Learned estimates of DFT results for possibly hypothetical materials (not simulated directly):

Formula	Symmetry	System	Functional	Remark	Result
SnO (001) (P4/nmm)/SnO2 (100) (P4_2/mnm) heterojunction, coincidence cell 3	-	-	ML-r2SCAN+rVV10 with HSE06 band edges	-	valence band offset ΔE_v (positive if lower in SnO2) 3.24 eV
Sr3PdAu4	P4/mmm	(104) surface	ML-GGA-PBEsol	-	vacuum work function 2.96 eV
V2GaC (0001) (P6_3/mmc)/MgO2H2 (0001) (P-3m1) junction	-	-	ML-r2SCAN+rVV10	this method failed a lab check	work of separation per unit area 0.55 J/m2
monoclinic Ag2HgSiSeS3	Cm	Al dopant on a Si site (AlSi), Δμ at the growth limit of lowest defect ΔH_f	ML-r2SCAN with HSE06 band edges	further charges may be stable	formation energy for E_F in the middle of the band gap 0.33 eV
trigonal CaZn2As2	P-3m1	C dopant on an As site (CAs)	ML-HSE	further charges may be stable	acceptor level (0/1-) above E_v 0.00 eV
Nb2Se3/ZnSe (110) metal-semiconductor junction	-	-	ML-r2SCAN with HSE06 band edges	this method failed a lab check	E_c − E_F at the interface 1.27 eV
YNi2 (100) (Fd-3m) on an Y3Al5O12 (100) (Ia-3d) substrate	-	-	ML-r2SCAN+rVV10 with HSE06 band edges	this method failed a lab check	E_c − E_F at the interface 1.20 eV
crystalline HfN on amorphous SiO2	-	-	ML-r²SCAN	a learned potential made the glass	unrelaxed work of adhesion 0.72 J/m2
monoclinic TiSnAs2P2O14	P2_1/m	(012) face, from the bulk band edges	ML-HSE	-	valence band maximum below the vacuum level 9.97 eV
Cu3Au (111)–MoSe2 monolayer interface	-	-	ML-r2SCAN+rVV10	-	rigid work of separation 0.79 J/m2
tetragonal YBiO2Br2	P4mm	-	ML-HSE06, on the structure from r2SCAN+U	-	clamped-ion dielectric permittivity ε(∞) 4.90
2L-Au2Se3O10	-	-	ML-r2SCAN+rVV10	this method failed a lab check	separation energy per unit area 0.396 J/m2
triclinic N28H36Te2S4Ge2	P-1	-	ML-r2SCAN+rVV10	-	valence-band hole effective mass 9.1 mₑ
omega-phase titanium	-	lanthanum dissolved at low concentration	ML-r²SCAN	-	solution energy relative to the elemental solute 1.87 eV
orthorhombic Pb2BaWO6	Pnma	-	ML-r²SCAN	-	valence-band hole effective mass 1.83 mₑ
amorphous Fe76B14C6Ir4	-	-	ML-r²SCAN	a learned potential made the glass; the modulus is about 15% above a fully relaxed glass's	modulus of elasticity 168 GPa
trigonal Ba2GaNbO6	P-3m1	neutral missing O atom (VO), O-rich regime	ML-r²SCAN	-	formation energy E_f 5.45 eV
monoclinic BaAlGa3S7	Pc	(010) face, from the bulk band edges	ML-r2SCAN+rVV10	-	valence band maximum below the vacuum level 6.53 eV
tetragonal Li2YbGeS4	I-42m	-	ML-r²SCAN	-	clamped-ion dielectric permittivity ε(∞) 6.24
Ag3Sb on Si(001), with segregated P	-	-	ML-r2SCAN with HSE06 band edges	this method failed a lab check	E_c − E_F at the interface 0.44 eV
monoclinic CaLa5S6	C2/m	(10-1) face	ML-r2SCAN+rVV10	-	vacuum work function 2.05 eV
Pt (111) (Fm-3m) on a GeO2 (100) (P4_2/mnm) substrate	-	-	ML-r2SCAN+rVV10 with HSE06 band edges	this method failed a lab check	E_c − E_F at the interface 0.31 eV
Ca4La2AlIn	P-62m	(11-20) surface	ML-RPBE	-	ΔE_O (RPBE) -2.97 eV